Approximate values from a learned model for possibly hypothetical materials:

We ran ML-HSE06 on H12C16N5 (P2_1, No. 4) and found that its predicted bandgap is 2.1 eV.